These calculated values have been blurred a little, so none is exact

C-type O3Y2, Al_{Y}–Ge_{Y} center | approximate HSE06 (remark: the host may rearrange around Al_Y–Ge_Y(+3)) | complex binding energy for (Al_{Y}-Ge_{Y})^{•••} formed from Al_{Y}^{••} + Ge_{Y}^{•} (positive = bound): 0.31 eV
β-Ga2O3, Hf_{Ga}–v_{Ga} center | approximate HSE06 (remark: Hf_Ga–v_Ga can rearrange into a lower defect; v_Ga can rearrange into a lower defect) | complex binding energy for neutral defects (positive = bound): 3.7 eV
3C-CSi, O_{C}–P_{Si} center | approximate HSE06 | (2+/+) thermodynamic transition level above the valence band edge: 0.93 eV
GaAs (F-43m), Mn migration by the interstitial mechanism, zinc-blende, charge +2, unpaired electrons: 5 | approximate r2SCAN | three-dimensional migration energy: 0.64 eV
alpha-quartz GeO2, v_{Ge}–v_{O} center | approximate HSE06 (remark: the host may rearrange around v_Ge–v_O(0); v_Ge–v_O(0) may not be converged; v_Ge–v_O can rearrange into a lower defect) | (+/0) thermodynamic transition level below the conduction band edge: 2.68 eV
sapphire (Al2O3), La_{Al}–Y_{Al} center | approximate HSE06 | (2+/+) thermodynamic transition level below the conduction band edge: 7.59 eV
quartz (O2Si) (P3221), B_{Si}–Hf_{Si} center | approximate HSE06 | complex binding energy for neutral defects (positive = bound): 0 eV
hafnium zirconium oxide (HfZrO4) (Pc), N_{O}–Sr_{Hf} center, ordered alloy phase | approximate HSE06 | (-/3-) thermodynamic transition level above the valence band edge: 2.89 eV